We used a machine-learned model to estimate what the named method would give for every value below; these are not calculations or measurements. Some random noise has been added.

Density functional theory with ML-predicted DFT (r2SCAN) puts the work of adhesion (energy per area to part the interface into relaxed surfaces, leaving the impurity where the energy is lower) for the rhenium (0001)/molybdenum dioxide (1̄01) (tugarinovite structure) interface after the addition of C at 0.38 monolayer coverage (remark: not checked against measurements) at 1.55 J m-2.
In ML-predicted r2SCAN+rVV10, the work of separation (relaxed, with the impurity staying on whichever surface gives the lower energy) associated with ruthenium aluminide (110)/rhenium diboride (112̄0) (rhenium diboride structure) with Cl at a dose of 6.7e14 cm^-2 between film and substrate (remark: this method has passed no lab check, and failed one on pairs that react) is 1.1 J m-2.
In the case of Nb-terminated niobium diboride (0001) (aluminium diboride structure) covered first with 2.8 atoms/nm² of Cl and then with antimony (0001) (remark: this method has passed no lab check, and failed one on pairs that react), the relaxed work of separation (cost per unit area of detaching the film, with the impurity on the more favourable face) from ML-predicted r2SCAN+rVV10 is 1.5 J m-2.
The predicted film-substrate work of separation (including relaxation, with the impurity remaining on the surface where it is more stable) for Nb-terminated niobium diboride (0001) (aluminium diboride structure) coated with lead (111), with 5.3e14 F atoms per square centimetre at the boundary (remark: this method has passed no lab check, and failed one on pairs that react), using ML-predicted r2SCAN+rVV10, is 1.4 J m-2.
The table lists the ML-predicted DFT (r2SCAN) relaxed work of separation (impurity left on the energetically preferred surface) for tungsten (110) bonded to zirconium carbide (110) (rock salt structure) with an amount of F equivalent to 1 ML in between (remark: not checked against measurements) as 1.0 J m-2.
With ML-predicted r2SCAN+rVV10, the separation energy per unit area (after relaxation, impurity kept on the side that minimizes the energy) for an overlayer of copper (111) on dititanium nitride (111) (anti-rutile structure) with an amount of Cl equivalent to 3/4 ML at the buried interface (remark: this method has passed no lab check, and failed one on pairs that react) is 1.8 J m-2.
For the interface between CuAu (101) and yttrium oxyfluoride (0001) (rhombohedral oxyfluoride structure) containing O at 1/4 monolayer coverage (remark: this method failed a lab check: a work of adhesion's change between two substrates), the relaxed separation work expected from ML-predicted r2SCAN+rVV10 is about 0.63 J m-2.
The ML-predicted r2SCAN+rVV10 result for the impurity-modified work of separation of the silver (001)/Sr-terminated strontium hafnate (010) (orthorhombic perovskite structure) stack with Cl at 0.56 monolayer coverage between the layers (remark: this method failed a lab check: a work of adhesion's change between two substrates) is 0.9 J m-2.
The film-substrate work of separation (including relaxation, with the impurity remaining on the surface where it is more stable) that ML-predicted DFT (r2SCAN) assigns to copper (001)/yttrium oxyfluoride (0001) (rhombohedral oxyfluoride structure) with a sheet density of 8.1e14 S atoms per cm² between film and substrate (remark: not checked against measurements) is 0.2 J m-2.
Checked the ML-predicted DFT (r2SCAN) relaxed interfacial work of separation for an interface holding Cl at an areal density of 7.9 nm^-2 between tin (100) and dimolybdenum nitride (101) (anti-anatase structure) (remark: not checked against measurements) and got about 0.1 J m-2.
At the ML-predicted DFT (r2SCAN) level, the work of separation for the silver (111)-on-TaN-terminated ditantalum nitride (112̄1) (ε-Fe2N structure) interface carrying 0.40 ML of H (remark: not checked against measurements) is about 1.52 J m-2.
At the ML-predicted DFT (r2SCAN) level, the relaxed work of separation (impurity left on the energetically preferred surface) for an interface holding C at a dose of 1.1e15 cm^-2 between iridium (111) and titanium nitride (110) (rock salt structure) (remark: not checked against measurements) is about 3.74 J m-2.
With ML-predicted r2SCAN+rVV10, the relaxed work of separation (impurity left on the energetically preferred surface) for C-terminated tungsten carbide (0001) (tungsten carbide structure) coated with indium (101), with Ti at 3.0 atoms per nm² at the boundary (remark: this method has passed no lab check, and failed one on pairs that react) is 2.0 J m-2.
ML-predicted r2SCAN+rVV10 work of separation for an overlayer of chromium (110) on titanium monoboride (210) (FeB structure) with S at a dose of 3.8e14 cm^-2 at the buried interface (remark: this method has passed no lab check, and failed one on pairs that react): about 2.64 J m-2.
The predicted film-substrate work of separation (including relaxation, with the impurity remaining on the surface where it is more stable) for chromium (110) on Zr-terminated strontium zirconate (101) (orthorhombic perovskite structure) with an amount of B equivalent to 0.17 ML trapped beneath the film (remark: this method failed a lab check: a work of adhesion's change between two substrates), using ML-predicted r2SCAN+rVV10, is 2.2 J m-2.
Next is platinum (111) on magnesium aluminate (001) (spinel structure) with a sheet density of 8.4e14 Ti atoms per cm² where the two meet (remark: not checked against measurements), where ML-predicted DFT (r2SCAN) puts the work of separation after relaxation at 0.62 J m-2.
The ML-predicted DFT (r2SCAN) result for the relaxed interfacial work of separation of the barium (110)/magnesium silicon nitride (100) (β-NaFeO2 structure) boundary decorated with 1 ML of F (remark: not checked against measurements) is 1.3 J m-2.
Next is an overlayer of thallium (0001) on PtCoO₂ (112̄0) (delafossite structure) with 4.6 B atoms per square nanometre at the buried interface (remark: this method has passed no lab check, and failed one on pairs that react), where ML-predicted r2SCAN+rVV10 puts the work of separation at 0.92 J m-2.
